# Approximate values from a learned model for real and hypothetical materials (not calculations)

ML-r²SCAN predicts that a (201)-oriented surface of As1 Hg2 Li1 Nd2 S4 in #12 has a surface formation energy of 0.4 J m⁻².